# Estimates from a network trained on simulations for real and hypothetical materials

1. (115) BiTl surface in P4/mmm, no. 123: ML-r2SCAN meta-GGA adsorption energy E_ads of H at the r2SCAN level 0.49 eV
2. Hg dissolved in Pt at 700 K: ML-r2SCAN meta-GGA grain-boundary segregation free energy ΔG_seg -0.33 eV